Output of a DFT surrogate for materials that may not exist (not simulated directly):

ML-r2SCAN+rVV10 with HSE06 band edges predicts that trigonal Se (10-10) covered by orthorhombic GeS (100) has a valence offset (film less substrate) of 0.28 eV.